Estimated by a model fitted to DFT

ML-predicted HSE06 run on wurtzite GaN, nearest-neighbor pair of a N atom at an interstitial site and C in place of one N atom finished: fixed-charge binding energy (q = +3) = 3.26 eV
ML-estimated HSE06 run on crystalline InGaZnO4, with Ga and Zn ordered in rows, germanium in place of one indium atom paired with tin on the gallium site finished: binding energy for all-neutral constituents = -0.29 eV
estimated HSE06 run on 4H-SiC, one Re atom in place of a host C atom paired with Be on the Si sublattice at nearest-neighbour distance finished: stabilization energy of the pair in Be_Si(-1) + Re_C(+2) → Be_Si–Re_C(+1) = 4.17 eV
estimated HSE06 run on zinc-blende GaAs in F-43m, complex of the Ni_i defect and a vacant Ga site at nearest-neighbour separation finished: complex binding energy, v_Ga(-3) + Ni_i(0) → v_Ga–Ni_i(-3) = 0.82 eV
estimated HSE06 run on Si2N2O in Cmc21, nearest-neighbor pair of a vacant N site and Zn on the Si site finished: binding energy (positive if they attract) (Zn_Si(-2) + v_N(0) → Zn_Si–v_N(-2)) = 1.3 eV
ML-estimated HSE06 run on monoclinic HfO2, N_O substitution beside a Cd_Hf substitution finished: binding energy, neutral complex from neutral partners = 3.07 eV
surrogate HSE06 run on bixbyite In2O3, Si occupying one O site and K on the In sublattice on neighbouring sites finished: binding energy in the neutral charge state = 5.08 eV
ML-estimated HSE06 run on bulk 2H-WS2, N_S-P_W complex finished: binding energy for N_S(0) + P_W(0) → N_S–P_W(0) = 0.26 eV
ML-estimated HSE06 run on α-Al2O3, single Cu interstitial with an extra Be atom between lattice sites as its nearest neighbour finished: binding energy of the pair in charge state -1 = 1.05 eV
ML-HSE06 run on monoclinic ZrO2 in P21/c, Be_Zr-Mg_Zr complex finished: neutral-state association energy = 1.4 eV
ML-HSE06 run on zinc-blende GaP in F-43m, Cl occupying one P site adjacent to Sb at a site normally held by Ga finished: E_B (neutral) = 1.18 eV
estimated HSE06 run on SiGe, ordered as zinc blende (the real alloy is random), Au substituting for Ge and one Au atom in place of a host Ge atom side by side finished: binding energy when E_F lies at the conduction band's bottom = 0.11 eV
estimated HSE06 run on alpha-Ge, Cu interstitial beside a B atom occupying a Ge site finished: binding energy evaluated at mid-gap = 0.39 eV
estimated HSE06 run on bulk hexagonal BN, first-neighbour pair formed by Al on the B sublattice and one Na atom in an interstitial position finished: binding energy (attraction positive) for Al_B(0) + Na_i(-1) → Al_B–Na_i(-1) = 3.09 eV
ML-estimated HSE06 run on fluorite CaF2, nearest-neighbour configuration of the Ca vacancy and Ba at a site normally held by Ca finished: complex binding energy with E_F at mid-gap = 0.29 eV
ML-predicted HSE06 run on rutile GeO2, B-on-Ge substitution adjacent to H at an interstitial site finished: association energy for B_Ge(-1) + H_i(+1) → B_Ge–H_i(0) = 1.15 eV
estimated HSE06 run on rutile SnO2 in P42/mnm, complex of substitutional Ga on the Sn sublattice and Si substituting for Sn finished: Fermi-level-dependent binding energy at the valence band's top = 0.28 eV
surrogate HSE06 run on HfSiO4 in I41/amd, C_Hf-Sr_Si pair finished: binding energy associated with C_Hf(-2) + Sr_Si(-2) → C_Hf–Sr_Si(-4) = 0.38 eV
ML-HSE06 run on HfZrO4 in Pc, nearest-neighbour pair of an extra Co atom between lattice sites and the Na_Hf substitutional defect, an ordered alloy finished: fixed-charge binding energy for Na_Hf(-3) + Co_i(0) → Na_Hf–Co_i(-3) = 0.59 eV
ML-HSE06 run on low quartz (SiO2), 1NN complex of one C atom in place of a host Si atom with a single Be atom replacing Si finished: neutral binding energy = 1.17 eV
estimated HSE06 run on In0.5Ga0.5As, with In and Ga in alternate (001) planes (the real alloy is mostly random), Sc_In substitutional defect adjacent to Ag substituting for Ga finished: pair binding energy for a Fermi level at mid-gap = 0.04 eV
estimated HSE06 run on rhombohedral LaAlO3, Nb on the Al sublattice next to Mn at an interstitial site finished: binding energy (positive if they attract) (Nb_Al(+2) + Mn_i(+4) → Nb_Al–Mn_i(+6)) = -1.14 eV
ML-predicted HSE06 run on bixbyite Y2O3, W on Y's site next to interstitial Mn finished: binding energy (positive if they attract) (W_Y(0) + Mn_i(-1) → W_Y–Mn_i(-1)) = 1.36 eV
ML-HSE06 run on wurtzite AlN, nearest-neighbor pair of a Mn atom occupying an Al site and a C atom occupying a N site finished: charge-neutral pair binding energy = 1.32 eV